ML estimates for materials that may not exist

At the ML-r²SCAN+rVV10 with HSE06 band edges level, a K$_{2}$PdCl$_{6}$(111)/Si$_{2}$CN$_{4}$(100) stack shows a valence band offset of K$_{2}$PdCl$_{6}$ with respect to Si$_{2}$CN$_{4}$ of -0.7 eV.
According to ML-HSE06, a Li atom occupying a Be lattice site (LiBe) in BeO (beryllium monoxide) [P6$_{3}$mc, No. 186] (remark: further charges may be stable) has a (0/-) thermodynamic transition level above the valence band edge of 0.9 eV.
At the ML-r2SCAN level, MgIn2TiO6 [R3] (remark: without LO-TO splitting) shows a highest optical phonon frequency at Γ of 675 cm⁻¹.
At the ML-r²SCAN and r²SCAN+rVV10 level, Ra2MgS3 [Pnma] shows a static dielectric constant κ of 11.